Predictions of a model fitted to DFT for possibly hypothetical materials (not first-principles results)

Q: What does ML-r²SCAN give for Rh9Sn4Ni3Al6Sc2 (P-3m1, No. 164)?
A: The incompressibility is 166 GPa.

Q: What does ML-r²SCAN give for AlTiB4 (Cmcm, No. 63)?
A: The incompressibility is 212 GPa.

Q: What does ML-r²SCAN+rVV10 give for AuInCu2Te2Se2 (C2, No. 5)?
A: The incompressibility is 63 GPa.

Q: What does ML-r²SCAN give for Al3GaCo4 (P-31m, No. 162)?
A: The incompressibility is 182 GPa.

Task: estimate the ML-r²SCAN result for Y12MnCo4SiAg9Ir (P-6m2, No. 187).
Answer: incompressibility 76 GPa

Task: estimate the ML-r²SCAN+rVV10 result for EuSiS3 (P-1, No. 2).
Answer: incompressibility 37.6 GPa

Task: estimate the ML-PBEsol result for Ni5YbSi3 (Pnma, No. 62).
Answer: incompressibility 175 GPa

Q: What does ML-r²SCAN give for Si27N28 (P-3m1, No. 164)?
A: The incompressibility is 122 GPa.

Q: What does ML-r²SCAN give for ScLuS3 (R3c, No. 161)?
A: The incompressibility is 81 GPa.

Q: What does ML-LDA give for AlTaMn2 (Amm2, No. 38)?
A: The incompressibility is 215 GPa.

Q: What does ML-r²SCAN give for ScLaO2S (P3m1, No. 156)?
A: The incompressibility is 124 GPa.

Task: estimate the ML-r²SCAN+rVV10 result for B10H8CdClN3S (P-1, No. 2).
Answer: incompressibility 17.5 GPa